Values estimated by a neural network:

ML-r²SCAN+rVV10 predicts that the ZrSiSe–WS₂ monolayer interface has a work of adhesion W_adh for rigid separation of 0.30 J/m2.
ML-HSE06 predicts that In3Ge2Ga (space group P21/m) has a predicted E_gap of 0.00 eV.